potassium lanthanum tetraphosphate (C2/c, No. 15)
functional: ML-DFT-r2SCAN
vibrational contribution to the free energy at 50 K: 93.2 meV/atom

ZnPd (Pnma, No. 62)
functional: ML-DFT-r2SCAN
vibrational contribution to the free energy at 50 K: 25.8 meV/atom

RhYO3 (P6_3/mcm, No. 193)
functional: ML-DFT-r2SCAN
vibrational contribution to the free energy at 50 K: 66.3 meV/atom

Si7Co (Im-3m, No. 229)
functional: ML-DFT-r2SCAN
vibrational contribution to the free energy at 50 K: 56.3 meV/atom

In2Sr2O5 (C2/m, No. 12)
functional: ML-DFT-r2SCAN
vibrational contribution to the free energy at 50 K: 51.2 meV/atom

C7H7SrNO6 (C2/c, No. 15)
functional: ML-r²SCAN+rVV10
vibrational contribution to the free energy at 50 K: 184.8 meV/atom

Zn3CoSe4 (Pmc21)
functional: ML-DFT-r2SCAN
vibrational contribution to the free energy at 50 K: 28.2 meV/atom

LaMnO3 (R-3c)
functional: ML-r²SCAN+U
vibrational contribution to the free energy at 50 K: 54.9 meV/atom

O3GaN (Pm-3m, No. 221)
functional: ML-DFT-r2SCAN
vibrational contribution to the free energy at 50 K: 85.4 meV/atom

HfRh2Ca2S5 (P4_2/m, No. 84)
functional: ML-DFT-r2SCAN
vibrational contribution to the free energy at 50 K: 37.1 meV/atom

Sc3SbBi2 (Immm)
functional: ML-r²SCAN+rVV10
vibrational contribution to the free energy at 50 K: 24.9 meV/atom

Cs3AsTe3 (R3m, No. 160)
functional: ML-DFT-r2SCAN
vibrational contribution to the free energy at 50 K: 10.4 meV/atom